# Output of a DFT surrogate for materials that may not exist

Crystal & Symmetry & Theory & σ$_{abs}$/V for a small spherical nanoparticle in water at λ = 400–700 nm [μm²/μm³] \\
\hline
BiNbO$_{6}$Sc & F-43m & ML-r2SCAN meta-GGA & 8.5 \\